None of the values below was calculated or measured; each is a machine-learned estimate of what the named method would yield. Some random noise has been added.

Using estimated HSE06, we find that the neutral-pair binding energy (positive when the pair is more stable than its separate neutral parts) for substitutional F on the N site in the first coordination shell of Ba on the B sublattice in cubic BN is 5.7 eV.
Density functional theory with estimated HSE06 puts the pair binding energy (energy of the isolated neutral defects minus that of the neutral pair) for a defect pair in SiGe, ordered as zinc blende (the real alloy is random) with N substituting for Ge next to vanadium on the Ge sublattice at 1.0 eV.
With the estimated HSE06 functional, the neutral-pair binding energy (positive when the pair is more stable than its separate neutral parts) for the Cl_i defect adjacent to the Ni_i defect in Sc2O3 (Ia-3) works out to about 4.2 eV.
What does estimated HSE06 give for the pair stabilization energy (energy saved by combining two neutral defects into a neutral complex) of a vacant Zn site in the first coordination shell of Ba occupying one Zn site in zinc-blende ZnS? 1.37 eV.
The short answer is that the estimated r2SCAN interface segregation energy (lowest-energy interface site minus semiconductor bulk site) for an interstitial Na atom sitting between the amorphous Al2Ti2O7 film and the Si(001) surface (remark: an idealized interface; a learned potential made the glass) is -3.4 eV.
The table lists the estimated r2SCAN work of separation after relaxation for the Mo(110)-on-VB(101) (CrB structure) interface carrying Cl at an areal density of 5.9 nm^-2 (remark: not checked against measurements) as 0.2 J/m2.
Estimated relaxed work of separation (cost per unit area of detaching the film, with the impurity on the more favourable face) for the Ag(001)/rock salt-type VC(001) boundary decorated with N at a dose of 1.2e15 cm^-2 (remark: this method has passed no lab check, and failed one on pairs that react) (estimated r2SCAN+rVV10): 0.5 J/m2.
As for Cr(110) in contact with WB(112) (α-MoB structure) across an interface containing 13.0 atoms of B per square nanometre (remark: not checked against measurements), the work of separation with estimated r2SCAN comes out at 3.8 J/m².
The segregation energy per atom (most stable interface position minus a position inside the semiconductor) that estimated r2SCAN assigns to one Na atom in an interstitial position at the buried interface of Pd-covered SiGe(110) (remark: an idealized interface) is -2.05 eV.
Method: estimated HSE06; property: association energy (energy released on pairing, with all species neutral); structure: the nearest-neighbour configuration of Br on the O sublattice and C at a site normally held by O in β-Ga2O3; value: 1.7 eV.
Note on the YSi (CrB type)/Ge(001) interface with one Pd atom in an interstitial position (remark: an idealized interface): segregation energy with estimated r2SCAN is -1.4 eV.
The stepwise interstitial binding energy obtained with estimated HSE06 for the Al interstitial added to a monovacancy with three Mg substituted in its first shell in silicon (remark: all defects neutral) is 3.51 eV.
At the estimated r2SCAN level, the solute segregation energy (energy with the dopant at its preferred interface site less that with it in the semiconductor) for Sb on the Ge sublattice located at the Ge(110)/TaGe2 (CrSi2 type) boundary (remark: an idealized interface) is about -1.5 eV.
If you need the capture energy (drop in energy on adding one neutral interstitial to the neutral cluster) for Si containing the Zr interstitial attached to the vacancy-centred Se2V cluster, estimated HSE06 gives about 2.4 eV.
For a cluster of one Sb and three Al substituted next to a vacancy in Ge (Fd-3m), the total association energy (energy released when the vacancy and all dopants come together, all species neutral) at the estimated HSE06 level of theory is about 3.1 eV.
For a vacancy whose nearest neighbours include one S and two Ga in germanium (remark: all defects neutral), the total cluster binding energy expected from estimated HSE06 is about 4.5 eV.
